A dilute Sc impurity in face-centered cubic gold was studied in ML-r2SCAN, where its dissolution energy from the elemental solute equals -2.52 eV.
MgAl2O4 (100) with a ZnPdF6 (01-12) overlayer was studied in ML-r2SCAN+rVV10 with HSE06 band edges, where its ΔEv (ZnPdF6 relative to MgAl2O4) equals -0.97 eV.
Within ML-r2SCAN+rVV10, Bi2Te2Se (0001) covered by TaB2 (10-11) (remark: this method failed a lab check) is found to have an ideal work of separation of 0.58 J/m2.
Within ML-r2SCAN+rVV10, a-(HfO2)0.507(Ta2O5)0.254(Al2O3)0.187(Sc2O3)0.052 (remark: a learned potential made the glass) is found to have an elastic modulus (E) of 126 GPa.
Na2NiRh2S6 in C2/m was studied in ML-r2SCAN, where its hole effective mass equals 2.25 m0.
Within ML-r2SCAN, the (103) Hf4VGa3 surface in I4/mmm is found to have a work function φ of 3.89 eV.
the (001) CoNi4Cu5 surface in C2/m was studied in ML-r2SCAN, where its γ_surf equals 1.95 J/m2.
KCuPdSe5 in P2_1/m was studied in ML-HSEsol, where its ε_inf equals 8.1.